Calculated results with some random noise added

- α-Al2O3 (R-3c), Mg replacing Al complexed with C replacing O (Mg_{Al}–C_{O}): approximate HSE06 hybrid DFT E_bind (> 0 is attractive) for C_{O} (q = 0) + Mg_{Al} (q = -1) → (C_{O}–Mg_{Al}) (q = -1) -0.14 eV
- zinc-blende GaAs, Te replacing As complexed with S replacing As (Te_{As}–S_{As}): approximate HSE06 hybrid DFT E_bind (> 0 is attractive) for S_{As} (q = +1) + Te_{As} (q = +1) → (S_{As}–Te_{As}) (q = +2) -0.26 eV
- MgO (Fm-3m), magnesium divacancy (V_{Mg}–V_{Mg}): approximate HSE06 hybrid DFT (remark: v_Mg–v_Mg(-4) may not be converged) E_bind (> 0 is attractive) for V_{Mg} (q = -2) + V_{Mg} (q = -2) → (V_{Mg}–V_{Mg}) (q = -4) -1.5 eV
- monoclinic ZrO2 (P21/c), Hf on Zr's site next to Si on Zr's site: approximate HSE06 hybrid DFT (remark: some electrons of Hf_Zr–Si_Zr(-2) may be the host's own; some electrons of Si_Zr(-2) may be the host's own) E_bind (> 0 is attractive) for Fermi energy at the conduction band edge 0 eV
- wurtzite AlN (P63mc), vacancy on the N sublattice complexed with Ge replacing Al (V_{N}–Ge_{Al}): approximate HSE06 hybrid DFT (remark: Ge_Al–v_N(-4) may not be converged) E_bind (> 0 is attractive) for Ge_{Al} (q = -1) + V_{N} (q = -2) + e⁻ → (Ge_{Al}–V_{N}) (q = -4) 3.87 eV
- 2H-WS2, Re replacing W complexed with C replacing S (Re_{W}–C_{S}): approximate HSE06 hybrid DFT (remark: the donor level of Re_W is probably too deep) E_bind (> 0 is attractive) for Fermi energy at mid-gap 0.19 eV
- monoclinic HfO2, Sc replacing Hf complexed with Sc replacing Hf (Sc_{Hf}–Sc_{Hf}): approximate HSE06 hybrid DFT E_bind (> 0 is attractive) for neutral pair from neutral constituents 1.19 eV
- α-quartz SiO2 (P3221), vacancy on the O sublattice complexed with Sn replacing Si (V_{O}–Sn_{Si}): approximate HSE06 hybrid DFT (remark: Sn_Si–v_O(+2) may not be converged) E_bind (> 0 is attractive) for Sn_{Si} (q = 0) + V_{O} (q = +2) → (Sn_{Si}–V_{O}) (q = +2) 0.79 eV
- 2H-MoS2 (P63/mmc), C on S's site next to Ta on Mo's site: approximate HSE06 hybrid DFT E_bind (> 0 is attractive) for Fermi energy at the valence band edge -0.16 eV
- ZrHfO4 (Pc), Ta replacing Hf complexed with Mg replacing Hf (Ta_{Hf}–Mg_{Hf}), ordered alloy phase: approximate HSE06 hybrid DFT (remark: the host may rearrange around Mg_Hf–Ta_Hf(+2); the host may rearrange around Mg_Hf(+1); a lower state of Mg_Hf(+1) may be missing) E_bind (> 0 is attractive) for Mg_{Hf} (q = +1) + Ta_{Hf} (q = +1) → (Mg_{Hf}–Ta_{Hf}) (q = +2) 0.11 eV
- anatase (TiO2), N replacing O complexed with Mg replacing Ti (N_{O}–Mg_{Ti}): approximate HSE06 hybrid DFT E_bind (> 0 is attractive) for Mg_{Ti} (q = -2) + N_{O} (q = +2) → (Mg_{Ti}–N_{O}) (q = 0) 0.63 eV
- wurtzite GaN (P63mc), Ge replacing Ga complexed with C replacing N (Ge_{Ga}–C_{N}): approximate HSE06 hybrid DFT E_bind (> 0 is attractive) for Fermi energy at mid-gap 1.1 eV
- zinc-blende GaP (F-43m), N on P's site next to a vacancy of Ga: approximate HSE06 hybrid DFT (remark: N_P–v_Ga can rearrange into a lower defect; v_Ga can rearrange into a lower defect) E_bind (> 0 is attractive) for neutral pair from neutral constituents -0.27 eV
- wurtzite ZnO (P63mc), Ga on Zn's site next to N on O's site: approximate HSE06 hybrid DFT E_bind (> 0 is attractive) for Ga_{Zn} (q = +1) + N_{O} (q = 0) → (Ga_{Zn}–N_{O}) (q = +1) 0.31 eV
- zinc-blende InP, S replacing P complexed with Mg replacing In (S_{P}–Mg_{In}): approximate HSE06 hybrid DFT E_bind (> 0 is attractive) for Mg_{In} (q = -1) + S_{P} (q = +1) → (Mg_{In}–S_{P}) (q = 0) 0.68 eV
- diamond cubic Si, H interstitial complexed with a substitutional Zn impurity (H_{i}–Zn_{Si}): approximate HSE06 hybrid DFT E_bind (> 0 is attractive) for Zn_{Si} (q = -2) + H_{i} (q = +1) → (Zn_{Si}–H_{i}) (q = -1) 1.67 eV